These calculated values have been blurred a little, so none is exact.

The approximate HSE06 result for the binding energy Eb (neutral defects, isolated defects minus complex) of a defect pair of Si substituting for Sb and Si substituting for Sb in zinc blende gallium antimonide (F-43m, cubic) is -0.35 eV.
Based on approximate HSE06, the binding energy Eb (neutral defects, isolated defects minus complex) for a defect pair of Mg substituting for Zr and Al substituting for Zr in monoclinic zirconium dioxide (remark: the host may rearrange around Al_Zr–Mg_Zr(0)) is estimated at 1.0 eV.
Method: approximate HSE06; property: binding energy Eb (neutral defects, isolated defects minus complex); structure: a defect pair of a vacant In site and N substituting for P in ZB indium(III) phosphide (remark: N_P–v_In(0) can rearrange into a lower defect; the host may rearrange around N_P–v_In(0); N_P–v_In can rearrange into a lower defect; v_In(0) can rearrange into a lower defect; the host may rearrange around v_In(0); v_In can rearrange into a lower defect); value: about 0.3 eV.
The predicted binding energy Eb (neutral defects, isolated defects minus complex) for a defect pair of a H interstitial and In substituting for Ga in β-gallium(III) oxide, using approximate HSE06, is 0.60 eV.
For the binding energy Eb (neutral defects, isolated defects minus complex) of S on O's site next to a vacancy of O in β-Ga2O3 (C2/m), approximate HSE06 yields about 0.0 eV.
